Properties predicted by machine learning for materials that may not exist:

Calculations on tetragonal Rb4HfS4(1 1 0) (space group I-42m) with ML-r2SCAN+rVV10 yield a VBM depth below vacuum of 4.24 eV.